Estimated by a model fitted to DFT

ML-predicted HSE06 predicts that the nearest-neighbour configuration of interstitial F and Zn substituting for W in 2H-WS2 (remark: shallow levels aren't counted) has a ε(0/-1) referenced to the valence band edge of 0.08 eV.
estimated HSE06 gives Be on Si's site next to Mg on Si's site in α-quartz SiO2 (space group P3221) a binding energy (positive if they attract) (Be_Si(-1) + Mg_Si(-2) → Be_Si–Mg_Si(-3)) of -0.77 eV.
ML-estimated r2SCAN gives migration of interstitial Ta in Sc2O3 (space group Ia-3) (bixbyite, charge +3) an activation energy for migration of 2.32 eV.
surrogate HSE06 gives Na on Al's site next to interstitial H in zinc-blende AlAs an energy gain upon Na_Al(-2) + H_i(-1) → Na_Al–H_i(-3) of -0.61 eV.
estimated HSE06 predicts that the Pd_Si-Se_Si complex in silicon (remark: shallow levels aren't counted) has a transition level above valence band (+2/+1) of 0.26 eV.
ML-estimated HSE06 gives Mo on B's site next to S on N's site in BN (space group F-43m) a complex binding energy for total charge +1 of 0.47 eV.
surrogate HSE06 gives a nearest-neighbor pair of a Cu_i interstitial and a tantalum atom occupying an aluminum site in corundum (Al2O3) (remark: shallow levels aren't counted) a transition level for +5/+4 relative to the VBM of 0.12 eV.
ML-estimated HSE06 predicts that the nearest-neighbour pair of one Ge atom in place of a host Si atom and one Sb atom in place of a host Si atom in 4H-SiC has a binding energy for E_F pinned at the conduction band's bottom of -0.07 eV.
ML-predicted HSE06 predicts that the first-neighbour pair formed by an interstitial C atom and the N vacancy in wurtzite AlN has a binding energy (positive if they attract) (v_N(+1) + C_i(0) → v_N–C_i(+1)) of 2.42 eV.
ML-predicted HSE06 predicts that vacancy-assisted Ti on Zn sites (with V_Zn) in the -2 charge state in ZnTe (space group F-43m) (zinc-blende) has a migration barrier of 1.5 eV.
ML-estimated HSE06 predicts that sodium at a gallium site paired with a nickel atom at an interstitial site in monoclinic Ga2O3 has an association energy for Na_Ga(-1) + Ni_i(+2) → Na_Ga–Ni_i(+1) of 1.8 eV.
ML-estimated HSE06 predicts that potassium substituting for gallium paired with oxygen in place of one nitrogen atom in wurtzite GaN has a binding energy with pair and constituents neutral of 3.77 eV.
ML-estimated HSE06 gives yttrium on the hafnium site beside rhenium substituting for hafnium in polar orthorhombic HfO2 (remark: shallow levels aren't counted) an energy of the -4/-5 transition above the valence band top of 5.62 eV.
ML-predicted HSE06 gives substitutional Al on the Ga site as a nearest neighbour of the Na-on-Ga substitution in InGaZnO4 (space group P2/m) (an ordered alloy) a stabilization energy of the pair in Al_Ga(0) + Na_Ga(-1) → Al_Ga–Na_Ga(-1) of 0.12 eV.
estimated HSE06 gives cadmium in place of one zirconium atom paired with substitutional gallium on the zirconium sublattice in monoclinic ZrO2 a binding energy (positive if they attract) (Fermi level at mid-gap) of -0.11 eV.
surrogate HSE06 predicts that substitutional Zr on the Si sublattice beside a B atom occupying a Si site in β-Si3N4 (remark: shallow levels aren't counted) has a 0/-1 level, VBM-referenced of 0.91 eV.